Surrogate-model predictions

- rhombohedral LaAlO3 (R-3c), beryllium at an aluminum site paired with an iron interstitial: ML-HSE06 binding energy (positive if they attract) (Be_Al(-1) + Fe_i(+2) → Be_Al–Fe_i(+1)) 1.16 eV